## monoclinic Ba4SiN4 (space group P21/c), at 300 K
ML-r2SCAN results
frequency at which the normalised accumulated lattice thermal conductivity reaches 50%: 36.3 cm^-1

## tetragonal Y14TeS (space group P4/mbm)
ML-r2SCAN results
mean imaginary dielectric constant ε₂ due to interband transitions at wavelengths of 800 to 2500 nm: 31.5